Surrogate-model predictions

With ML-predicted r2SCAN+rVV10, we obtain for a film of HfTe3(001) on Cu2WS4(001) (remark: this method failed a lab check: work of separation) an ideal work of separation (W_sep) of 0.29 J m⁻².